Estimated by a model fitted to DFT

Within surrogate r2SCAN+rVV10, Im-3m Ir3Ge7(110) on I41md NbAs(001) is found to have a work of separation of 3.78 J/m².